Rough figures, taken from calculations and perturbed at random.

Method: approximate r2SCAN+rVV10 with HSE06 band edges; property: valence band offset E<sub>v</sub>(MoSTe) − E<sub>v</sub>(BiOCl); structure: BiOCl/MoSTe bilayer (remark: unreliable, as it has next to no gap; this method failed a lab check: barrier for holes); value: 3.38 eV.
Note that the approximate HSE06 + spin-orbit coupling conduction band offset E<sub>c</sub>(GaSb) − E<sub>c</sub>(Al<sub>0.125</sub>Ga<sub>0.875</sub>Sb) for Al0.125Ga0.875Sb/GaSb on Al0.125Ga0.875Sb(001) is -0.19 eV.
Our approximate HSE estimate of the E(-/2-) - E<sub>VBM</sub> for a F-for-O substitution paired with a Si vacancy defect (F<sub>O</sub>–Vac<sub>Si</sub>) in sinoite (Si<sub>2</sub>N<sub>2</sub>O) is 2.96 eV.
Result for a vanadium-for-Si substitution paired with a C vacancy defect in 4H-SiC (P6<sub>3</sub>mc, #186), approximate HSE level, E<sub>b</sub> (neutral pair from neutral constituents, > 0 is attractive): 2.6 eV.
For Ni migration by the vacancy mechanism in ZnS (F-43m, zinc-blende, on Zn's site, paired with a vacancy of Zn, charge -2, unpaired electrons: 2), the energy barrier for three-dimensional migration expected from approximate r²SCAN is 0.7 eV.
Density functional theory with approximate r2SCAN+rVV10 puts the interface separation energy for a film of Bi(0001) on FeSi-type CoSi(110) at 1.02 J m⁻².
With approximate r²SCAN, the unrelaxed W<sub>sep</sub> for crystalline Ta3AlN4 on amorphous Al2O3 (remark: a learned potential made the glass) is 1.56 J m⁻².
Going by approximate HSE, the dopant segregation energy (interface minus Si bulk) for Al in place of Ge or Si at the interface of Si0.5Ge0.5 on Si(111) (1.95×10¹⁴ per cm²) (remark: the alloy is an ordered stand-in) should be -0.26 eV.
For the energy at the N site in the sixth atomic layer of GaN relative to the main interface site of Se substituting for N at the AlN/GaN(0001) heterointerface (2.85×10¹⁴ cm⁻²), approximate r²SCAN yields about -0.1 eV.
Using approximate HSE06 + spin-orbit coupling, we find that the conduction band offset E<sub>c</sub>(GaSb) − E<sub>c</sub>(AlSb) for the AlSb–GaSb heterointerface (substrate: GaSb(110)) is -0.38 eV.
